Estimates from a network trained on simulations for known or invented materials (not simulated directly)

Crystal, Space group, Functional, mh* [m0]
Rb3Gd3Po4Te8, Cc, ML-r²SCAN+rVV10, 0.69
triclinic InAg7Hg2Se2S5, P1, ML-r²SCAN+rVV10, 1.14
triclinic AgAsSe4, P-1, ML-r²SCAN+rVV10, 1.16
monoclinic Hf8H20FeO4P2S4, P21/c, ML-r²SCAN+rVV10, 8.0